Properties predicted by machine learning for materials that may not exist (not simulated directly).

- monoclinic As1 Co1 Sb1 (P21/c, #14), hydrogen interstitial defect: ML-r²SCAN with HSE06 band edges (remark: further charges may be stable) donor ionization energy (0/+) 0.0 eV
- triclinic Am2 O9 W2 (P-1, #2), rhenium at the tungsten position: ML-HSE06 (remark: further charges may be stable) donor ionization energy (0/+) 1.3 eV
- RhSbTe (P213), Te vacancy: ML-HSE06 (remark: further charges may be stable) donor ionization energy (0/+) 0.3 eV
- rhombohedral Al6 Ba7 Hf1 O18 (R-3, #148), oxygen vacancy defect: ML-DD-RSH-CAM (remark: further charges may be stable) donor ionization energy (0/+) 2.4 eV
- Ag4P2S7 (C2/c), F on S's site: ML-r²SCAN with HSE06 band edges (remark: further charges may be stable) donor ionization energy (0/+) 1.3 eV
- HgCd3Te4 (I-42m), In on Cd's site: ML-HSE06 (remark: further charges may be stable) donor ionization energy (0/+) 0.0 eV
- AgCuHgZrSe4 (I-4), Br on Se's site: ML-DD-RSH-CAM (remark: further charges may be stable) donor ionization energy (0/+) 0.1 eV
- monoclinic Cu2 Hg1 Se1 Si1 Te3 (Cm, #8), magnesium at the copper position: ML-HSE06 (remark: further charges may be stable) donor ionization energy (0/+) 0.0 eV
- orthorhombic MgSe2O5 (magnesium diselenite) (Pbcn, #60), hydrogen interstitial defect: ML-r²SCAN with HSE06 band edges (remark: further charges may be stable) donor ionization energy (0/+) 1.9 eV
- Ba2VN3 (Cmce), Se on V's site: ML-r²SCAN with HSE06 band edges (remark: further charges may be stable) donor ionization energy (0/+) 1.0 eV
- InAsS3 (Pnma), As on S's site: ML-r²SCAN+rVV10 with HSE06 band edges (remark: further charges may be stable) donor ionization energy (0/+) 0.8 eV
- Mg3(BO3)2 (R-3c), interstitial O: ML-DD-RSH-CAM (remark: further charges may be stable) donor ionization energy (0/+) 7.0 eV
- Tl2SBr6 (P4/mnc), Br vacancy: ML-r²SCAN+rVV10 with HSE06 band edges (remark: further charges may be stable) donor ionization energy (0/+) 1.0 eV
- orthorhombic Au1 K2 P1 (Cmcm, #63), holmium at the gold position: ML-HSE06 (remark: further charges may be stable; 4f levels left out) donor ionization energy (0/+) 0.6 eV
- TiS2 (R-3m), interstitial H: ML-r²SCAN+rVV10 with HSE06 band edges (remark: further charges may be stable) donor ionization energy (0/+) 0.0 eV
- cubic Hf3N4 (hafnium(IV) nitride) (I-43d, #220), interstitial hafnium: ML-HSE06 (remark: further charges may be stable) donor ionization energy (0/+) 0.2 eV
- ScGe3N5 (P21), interstitial N: ML-HSE06 (remark: further charges may be stable) donor ionization energy (0/+) 2.3 eV
- monoclinic Ca4 P8 Sr1 (C2/m, #12), nitrogen at the phosphorus position: ML-HSE06 (remark: further charges may be stable) donor ionization energy (0/+) 1.8 eV
- tetragonal Bi1 Cu2 La1 O2 Se2 (P4mm, #99), chlorine at the selenium position: ML-HSE06 (remark: further charges may be stable) donor ionization energy (0/+) 0.0 eV
- monoclinic Ba3 I2 S4 (C2/c, #15), selenium at the iodine position: ML-r²SCAN+rVV10 with HSE06 band edges (remark: further charges may be stable) donor ionization energy (0/+) 2.7 eV
- Ga4SnS7 (Pc), Ga on Sn's site: ML-r²SCAN+rVV10 with HSE06 band edges (remark: further charges may be stable) donor ionization energy (0/+) 1.9 eV
- cubic P1 Rh1 Se1 (P213, #198), fluorine at the selenium position: ML-r²SCAN with HSE06 band edges (remark: further charges may be stable) donor ionization energy (0/+) 0.2 eV
- tetragonal Ag1 Al1 Cd2 O4 (I-42m, #121), hydrogen interstitial defect: ML-HSE06 (remark: further charges may be stable) donor ionization energy (0/+) 0.0 eV
- orthorhombic Rb2O3 (rubidium sesquioxide) (Fdd2, #43), nitrogen at the oxygen position: ML-r²SCAN with HSE06 band edges (remark: further charges may be stable) donor ionization energy (0/+) 2.3 eV